# Estimates from a network trained on simulations for possibly hypothetical materials

PuI2Br2 [Immm] by ML-r2SCAN+rVV10 => directionally averaged lattice thermal conductivity κ_l at room temperature for a monoisotopic composition (Peierls–Boltzmann equation, r2SCAN) 0.83 W m-1 K-1
Rb3AsS4 [Pnma], for T = 300 K by ML-r2SCAN+rVV10 => phonon thermal conductivity of the isotopically pure crystal 0.40 W m-1 K-1
KY2CuSe4 [Cmcm], temperature: 300 by ML-DFT-r2SCAN => directionally averaged lattice thermal conductivity κ_l at room temperature for a monoisotopic composition (Peierls–Boltzmann equation, r2SCAN) 2.28 W m-1 K-1
SrLa4Si3O13 [P63], at 300 K by ML-DFT-r2SCAN => phonon thermal conductivity of the isotopically pure crystal 1.70 W m-1 K-1
Tm2MgB4O10 [P2_1/c], for T = 300 K by ML-DFT-r2SCAN => phonon thermal conductivity of the isotopically pure crystal 8.2 W m-1 K-1
Fr5InSe4 [Pbcm] by ML-r2SCAN+rVV10 => directionally averaged lattice thermal conductivity κ_l at room temperature for a monoisotopic composition (Peierls–Boltzmann equation, r2SCAN) 0.252 W m-1 K-1
AgInTeS [I212121], at 300 K by ML-r2SCAN+rVV10 => phonon thermal conductivity of the isotopically pure crystal 0.58 W m-1 K-1
Ca2Mg2Ag6Sn6Se19 [P-1], at 300 K by ML-r2SCAN+rVV10 => phonon thermal conductivity of the isotopically pure crystal 0.38 W m-1 K-1